Right, the ML-estimated resistivity ρ of Fe3Cr3N is 204 μΩ cm.